| Crystal | Space group | Case | Functional | Energy of occupied surface states above the valence band maximum [eV] |
|---|---|---|---|---|
| Sc6WO12 (01-15) surface | No. 148 | - | ML-r2SCAN | 0.78 |
| ZnN2O4 (011) surface | No. 14 | - | ML-r2SCAN | 0.323 |
| Ga2S3 (11-20) surface | No. 169 | - | ML-r2SCAN | 0.308 |
| Ca2V2O7 | C2/m | (041) surface | ML-r2SCAN+U | 0.319 |
| Y6TeO12 (21-34) surface | No. 148 | - | ML-r2SCAN | 1.16 |
| C6H24N4O8 (101) surface | No. 2 | - | ML-r2SCAN | 0.256 |
| CaNiAs2O7 (100) surface | No. 2 | - | ML-r2SCAN+U | 0.462 |
| Ac2TeO6 | C2/c | (31-1) surface | ML-r2SCAN | 0.312 |
| NaAuHfO3 (013) surface | No. 74 | - | ML-r2SCAN | 0.268 |
| La2OSe2 (001) surface | No. 62 | - | ML-r2SCAN+rVV10 | 0.170 |
| LaGaFe2O6 (100) surface | No. 15 | - | ML-r2SCAN | 0.216 |
| Tl10Si12W8O45 (10-11) surface | No. 176 | - | ML-r2SCAN | 0.236 |
| BaF2 (111) surface | No. 225 | - | ML-r2SCAN | 0.269 |
| BaAg2CuV2O8 (010) surface | No. 2 | - | ML-r2SCAN | 0.166 |
| BaNb2O6 (100) surface | No. 14 | - | ML-r2SCAN | 0.316 |
| YBiGa2O6 (130) surface | No. 44 | - | ML-r2SCAN | 0.257 |
| Li2MnGa2As2O9 (100) surface | No. 44 | - | ML-r2SCAN | 0.343 |
| InGaSi2Sb2C2 (42-1) surface | No. 12 | - | ML-r2SCAN | 0.213 |
| CaTi2O4-type FeCr2O4 (011) surface | - | - | ML-r2SCAN+U | 0.329 |
| BaAgSF (101) surface | No. 129 | - | ML-r2SCAN | 0.312 |
| Tl2LaPuSe4 (101) surface | No. 10 | - | ML-r2SCAN+rVV10 | 0.160 |
| Y2SeF4 (0001) surface | No. 166 | - | ML-r2SCAN | 0.278 |
| Ag3ReO4Se (100) surface | No. 198 | - | ML-r2SCAN | 0.197 |
| Al4IrF15 (11-20) surface | No. 167 | - | ML-r2SCAN | 0.73 |